Rough figures, taken from calculations and perturbed at random.

Q: What is the approximate HSE06 binding energy of the complex for neutral defects (> 0 is attractive) for Zn-site Si adjacent to a H interstitial defect in ZnO? A: -0.4 eV.
According to approximate r²SCAN+rVV10 with HSE06 band edges, the VBO (Ag$_{2}$SiO$_{3}$ relative to BP) for the Ag$_{2}$SiO$_{3}$(010) (P2$_{1}$2$_{1}$2$_{1}$)/BP(110) (F$\bar{4}$3m) heterojunction equals about -1.20 eV.
With the approximate HSE06 functional, the binding energy of the complex for neutral defects (> 0 is attractive) for O-site F adjacent to O-site N in alpha-Al$_{2}$O$_{3}$ works out to about 5.5 eV.
For the max. E$_{TS}$ over solute jumps of vacancy-mediated Al diffusion on the In sublattice in InP (q = -3), approximate r2SCAN yields 2.4 eV.
[approximate dielectric-dependent hybrid+SOC] The VBO (β-Al$_{1.5}$Ga$_{0.5}$O$_{3}$ relative to β-AlGaO$_{3}$) for a β-Ga$_{0.5}$Al$_{1.5}$O$_{3}$/β-AlGaO$_{3}$ heterostructure (substrate: β-AlGaO$_{3}$(001)) (remark: this method failed a lab check: barrier for holes) is about -0.17 eV.
For the energy barrier for migration within the (0 0 1) plane of Ru migration by the interstitial mechanism in BN (P63/mmc, hexagonal, charge +2), approximate r2SCAN yields about 2.56 eV.
For the metastable transition level (4-/3-) below E$_{c}$ for Hf-site Ba adjacent to Hf-site Sn in monoclinic HfO$_{2}$ (remark: some electrons of Ba_Hf–Sn_Hf(-4) may be the host's own; the host may rearrange around Ba_Hf–Sn_Hf(-4)), the approximate HSE06 value is about 1.14 eV.
